Estimates, from a fitted model

Columns: ML-estimated volume per atom [Å³/atom]; ML-estimated thermal conductivity [W/(m K)]; ML-estimated energy of formation [eV per atom]
ZnSnS | 23.2, 17.4, -0.54
EuFeN5O10 | 13.38, 2.17, -0.83
Br9Cs3Te2 | 36.7, 0.391, -1.19
Fe(TlF4)2 | 15.05, 1.26, -2.08
CMg2O16Si4Sm2 [Pnma] | 12.16, 1.97, -3.17
Cr2H12C3N1.94S0.06O7 | 9.03, 1.56, -0.92
CeP2C0.4N1.6O8 | 15.75, 2.59, -2.22
Bi3Br2LiO4 | 18.70, 0.92, -1.42